| Formula | Space group | Theory | Surface energy per unit area [J m⁻²] |
|---|---|---|---|
| Mg6Ge9N16(110) | #121 | ML-r²SCAN | 1.95 |
| CdAgBr3(001) | #4 | ML-r2SCAN+D4 | 0.15 |
| Ru2La2GeSi(110) | #99 | ML-r²SCAN | 1.24 |
| SnNi9Zn4Y12Yb(121) | #6 | ML-r²SCAN | 1.17 |